Estimates, from a fitted model

Columns: ML-estimated band-gap energy [eV]; ML-estimated elastic modulus E [GPa]; ML-estimated T_m [kelvin]; ML-estimated formation energy [eV/atom]; ML-estimated atomic volume Ω [Å³]
RbYSe2 3.23 60 1703 -2.0 30
Au0.1Ta0.9Cu3Se4 2.30 53 1303 -0.54 22
Ag$_{0.3}$Cu$_{1.7}$Al$_2$TeSe$_3$ 2.40 68 1290 -0.68 23
CsAgSe 1.72 27.0 1003 -0.8 33
CuPPtS$_2$ 1.02 120 1205 -0.50 16.9
CrMo0.08Sb0.92O4 2.56 280 1828 -2.0 10.7
Rb$_3$Ga$_2$Cl$_9$ 5.32 14.6 603 -1.8 30
Cu$_{1.8}$Na$_{0.25}$Mn$_{0.98}$Sn$_{0.99}$Se$_4$ 1.23 47.7 1023 -0.52 24
Lu2Al0.02Si1.98O7 7.24 196 2248 -3.6 12.5
Ca$_4$Sb$_2$I$_3$ 1.78 39.4 1367 -1.5 35
MnMg(GeN2)2 2.80 204 1677 -0.60 11.9
Ag2SiS3 2.77 43.1 1025 -0.49 21
LaV0.7P0.3O4 3.50 114 1778 -3.2 13.6
AsPSe 1.76 30.3 687 -0.13 25
Eu4GeSb4S12 1.40 50.1 1164 -1.2 25
Sn2SbS1.81Se0.19I3 1.59 24.5 674 -0.40 33
Tb1.94Lu0.06O3 4.54 169 2543 -3.9 15.3
Ge$_{0.28}$Sr$_{0.72}$Se 2.21 61 1498 -1.7 29
Al3O22Si2Y9 6.33 181 2262 -3.8 13.0
Pb$_{0.9}$Ba$_{0.1}$TiO$_3$ 3.61 117 1406 -2.6 12.9
Si$_{0.5}$Mg$_{1.5}$Al 0.75 103 1102 -0.16 20
LaNaMgO$_3$ 5.34 159 1909 -3.0 13.0
Ba$_{1.8}$Ca$_{1.2}$InS$_4$Cl 3.36 61 1518 -2.1 26
CaSc$_{1.8}$Fe$_{0.2}$Se$_4$ 1.58 76 1576 -1.9 24
RbYbSb$_4$Te$_6$S$_2$ 0.42 33.8 919 -0.54 32
Cd$_{0.92}$Bi$_{0.08}$O 2.57 113 1480 -1.3 13.6
Ag3SbSe2S2 1.19 30.1 823 -0.17 24
Zn$_{0.02}$Ga$_{0.99}$P$_{0.98}$S$_{0.01}$ 2.28 132 1608 -0.52 20
Cd$_2$ZnGe$_2$S$_7$ (C2/c) 2.89 55 1155 -0.68 23
Na$_2$Al$_2$GeSe$_6$ 2.75 29.4 929 -1.0 26
CuSiN2 2.44 238 1566 -0.51 10.0
BaHoCuSe3 1.98 69 1558 -1.8 25